The (001) surface of RbKReH9 (Pnma) (from the bulk band edges) was studied in ML-DFT-r2SCAN, where its ionization energy equals 6.49 eV.
rhombohedral W2SiO6 (R3m) was studied in ML-DFT-r2SCAN, where its bulk modulus B0 equals 216 GPa.